Approximate values from a learned model for real and hypothetical materials (not simulated directly)

When AgIn5S8 [F-43m] is calculated with ML-r²SCAN+rVV10 and r²SCAN, the magnitude of the hydrostatic piezoelectric coefficient d<sub>h</sub> is 0.00 pC/N. We ran ML-DFT-r2SCAN on RbTa(PO4)2 [C2/m] and found that its estimated min. direct gap is 3.95 eV. We ran ML-DFT-r2SCAN on cubic thorium monosilicide [Fm-3m, no. 225] and found that its −ε<sub>1</sub>/ε<sub>2</sub> at 633 nm is 0.00. We ran ML-DFT-r2SCAN on monoclinic disodium hexatitanate [C2/m, no. 12] (T = 300 K) and found that its wave-like tunneling share of κ<sub>L</sub> in percent is 43.4.